Surrogate-model predictions

| Compound | Functional | Remark | Ideal work of separation (W<sub>sep</sub>) [J/m^2] |
|---|---|---|---|
| cubic HoTl(110)/tetragonal BaO<sub>2</sub>(001) junction | ML-estimated r2SCAN+rVV10 | this method failed a lab check: work of separation | 3.64 |